Values estimated by a neural network for possibly hypothetical materials (not first-principles results).

When SrPtAg (space group Cmcm, orthorhombic) is calculated with ML-DFT-r2SCAN, the universal anisotropy factor AU is 0.5.
We ran ML-DFT-r2SCAN on YPtIn5 (space group P4/mmm, tetragonal) and found that its universal anisotropy factor AU is 0.26.
When C4SeS7 (space group I-42d, tetragonal) is calculated with ML-r²SCAN+rVV10, the universal anisotropy factor AU is 2.0.
We ran ML-DFT-r2SCAN on AgMn2SbS4 (space group I-42m, tetragonal) and found that its universal anisotropy factor AU is 1.8.
When Ba2Ga (space group C2/m) is calculated with ML-DFT-r2SCAN, the universal anisotropy factor AU is 2.0.
When Zr3PtSi3 (space group C2/m) is calculated with ML-DFT-r2SCAN, the universal anisotropy factor AU is 0.25.
We ran ML-DFT-r2SCAN on Ag2BiP2S6 (space group C2/c, monoclinic) and found that its universal anisotropy factor AU is 2.0.
We ran ML-DFT-r2SCAN on Si2Ir4Zn5 (space group Fmmm, orthorhombic) and found that its universal anisotropy factor AU is 0.7.
We ran ML-r²SCAN+rVV10 on Rb3Sc2Cu4Cl13 (space group Pn-3, cubic) and found that its universal anisotropy factor AU is 0.3.
We ran ML-DFT-r2SCAN on Sr5CoIn4 (space group P4/mmm, tetragonal) and found that its universal anisotropy factor AU is 1.3.
When Zr8N5 (space group P-1, triclinic) is calculated with ML-DFT-r2SCAN, the universal anisotropy factor AU is 0.26.
When Y2AuSi2 (space group C2/m, monoclinic) is calculated with ML-DFT-r2SCAN, the universal anisotropy factor AU is 0.22.
When PdLa5Zn4 (space group P-6m2) is calculated with ML-DFT-r2SCAN, the universal anisotropy factor AU is 0.20.
When Ca3PbSe4 (space group Pmmm, orthorhombic) is calculated with ML-r²SCAN+rVV10, the universal anisotropy factor AU is 0.9.
We ran ML-r²SCAN+rVV10 on Y2ZnSe4 (space group R-3m, rhombohedral) and found that its universal anisotropy factor AU is 1.5.
When Sr3VHf2O9 (space group Pm, monoclinic) is calculated with ML-r²SCAN+U, the universal anisotropy factor AU is 0.06.
When Ba2ZnSn6 (space group P-3m1, trigonal) is calculated with ML-DFT-r2SCAN, the universal anisotropy factor AU is 0.6.
When Ca2LaSnN (space group P4/mmm, tetragonal) is calculated with ML-DFT-r2SCAN, the universal anisotropy factor AU is 0.06.
When Sr2AsBr (space group R-3m, rhombohedral) is calculated with ML-DFT-r2SCAN, the universal anisotropy factor AU is 0.6.
We ran ML-DFT-r2SCAN on Ta5Au (space group Cmmm) and found that its universal anisotropy factor AU is 0.28.
When Nb4W3Fe (space group Pmmm, orthorhombic) is calculated with ML-DFT-r2SCAN, the universal anisotropy factor AU is 0.26.
We ran ML-DFT-r2SCAN on SrY2Al3 (space group Cmcm, orthorhombic) and found that its universal anisotropy factor AU is 0.7.
When NaSr2AgS4O12 (space group P-3) is calculated with ML-DFT-r2SCAN, the universal anisotropy factor AU is 0.9.
We ran ML-DFT-r2SCAN on NbWMo4 (space group Cmmm, orthorhombic) and found that its universal anisotropy factor AU is 0.22.
We ran ML-DFT-r2SCAN on Ca3ZnGa2Ru3Rh (space group P1, triclinic) and found that its universal anisotropy factor AU is 1.0.
We ran ML-r²SCAN+U on Rb4Ni4I9Br3 (space group P63/mmc, hexagonal) and found that its universal anisotropy factor AU is 0.7.
When LaZrZn (space group Cmcm, orthorhombic) is calculated with ML-r²SCAN+rVV10, the universal anisotropy factor AU is 0.8.
When Hf5Zn2Cr3Sb2 (space group I4/mcm, tetragonal) is calculated with ML-DFT-r2SCAN, the universal anisotropy factor AU is 0.3.
We ran ML-r²SCAN+U on Mn13Al4As2Si2O28 (space group C2/m, monoclinic) and found that its universal anisotropy factor AU is 0.4.
We ran ML-DFT-r2SCAN on LuBa2 (space group Imma, orthorhombic) and found that its universal anisotropy factor AU is 1.0.
When LaHfTi6 (space group P4/mmm, tetragonal) is calculated with ML-DFT-r2SCAN, the universal anisotropy factor AU is 0.7.
We ran ML-DFT-r2SCAN on Mg3Pt4Ge (space group I4/mmm, tetragonal) and found that its universal anisotropy factor AU is 0.6.